Surrogate-model predictions

Within ML-r2SCAN+rVV10, rhombohedral NiS(11-20)/rhombohedral Ti5Al2C3(0001) is found to have a work of separation of 4.27 J/m². Within ML-r2SCAN+rVV10, cubic VN(100)/tetragonal HfSiS(001) is found to have a work of separation of 0.61 J/m². Within ML-r2SCAN+rVV10, I-42d MgGeP2(001) on R-3 Ba2BiSbO6(11-20) is found to have a work of separation of 1.12 J/m². cubic YbHg(100)/orthorhombic Cu2SnTe3(010) was studied in ML-r2SCAN+rVV10, where its work of separation equals 2.11 J/m². Within ML-r2SCAN+rVV10, cubic HfC(100)/tetragonal SrNb4O6(001) is found to have a work of separation of 1.23 J/m². Within ML-r2SCAN+rVV10, Fd-3m ZrW2(110) on I4/mcm Cr5B3(101) is found to have a work of separation of 6.18 J/m². tetragonal Ni3P(110)/cubic HoTl(110) was studied in ML-r2SCAN+rVV10, where its work of separation equals 2.7 J/m². Within ML-r2SCAN+rVV10, cubic Th(100)/orthorhombic TiGe2(010) is found to have a work of separation of 2.4 J/m². Within ML-r2SCAN+rVV10, orthorhombic YGe3(010)/orthorhombic Ca3Ti2O7(100) (remark: this method failed a lab check: work of separation) is found to have a work of separation of 2.18 J/m². Within ML-r2SCAN+rVV10, hexagonal Cr2AlC(0001)/cubic TiRe(100) is found to have a work of separation of 5.72 J/m². cubic LiZn(110)/rhombohedral RbDyO2(10-14) was studied in ML-r2SCAN+rVV10 (remark: this method failed a lab check: work of separation), where its work of separation equals 0.88 J/m². Within ML-r2SCAN+rVV10, Pnma Pt3Ge2(001) on Fm-3m Li2Se(111) (remark: this method failed a lab check: work of separation) is found to have a work of separation of 0.56 J/m². cubic InTe(110)/rhombohedral LaCuO3(10-14) was studied in ML-r2SCAN+rVV10, where its work of separation equals 1.35 J/m². Pm-3m ThRh3(100) on P-4m2 Ga2AsP(001) [zincblende (100)] was studied in ML-r2SCAN+rVV10 (remark: this method failed a lab check: work of separation), where its work of separation equals 3.89 J/m². P4/nmm PrSF(001) on P-43m Cu3TaS4(100) was studied in ML-r2SCAN+rVV10, where its work of separation equals 0.85 J/m². cubic PtP2(100)/tetragonal SrHCl(001) was studied in ML-r2SCAN+rVV10, where its work of separation equals 0.58 J/m². cubic LaNi2(100)/orthorhombic GdAlO3(100) was studied in ML-r2SCAN+rVV10 (remark: this method failed a lab check: work of separation), where its work of separation equals 1.75 J/m². 6H SiC(10-10)/rhombohedral NiCl2(0001) was studied in ML-r2SCAN+rVV10, where its work of separation equals 0.34 J/m². I4/mmm VNi3(112) on I4/mcm Zr2Si(101) was studied in ML-r2SCAN+rVV10, where its work of separation equals 4.05 J/m². tetragonal Ta5Si3(110)/cubic MgAg(110) was studied in ML-r2SCAN+rVV10, where its work of separation equals 2.59 J/m². Within ML-r2SCAN+rVV10, tetragonal Y2BiO2(001)/orthorhombic ZnAs(010) (remark: this method failed a lab check: work of separation) is found to have a work of separation of 2.06 J/m². cubic HoTl(100)/rhombohedral Y2C(10-14) was studied in ML-r2SCAN+rVV10, where its work of separation equals 2.26 J/m². hexagonal Zr3Al3C5(0001)/cubic LaZn(111) was studied in ML-r2SCAN+rVV10, where its work of separation equals 2.36 J/m². Li(110) on NbC(001) was studied in ML-r2SCAN+rVV10 (remark: this method has passed no lab check, and failed one on pairs that react), where its work of separation equals 1.74 J/m².